defect chalcopyrite mercury indium selenide by ML-r²SCAN => electronic permittivity 7.70